Surrogate-model predictions

{"formula": "monoclinic HfO2", "case": "first-neighbour pair formed by the V_O defect and an extra Fe atom between lattice sites", "xc": "estimated HSE06", "binding energy for v_O(+2) + Fe_i(+3) → v_O–Fe_i(+5) [eV]": -1.03}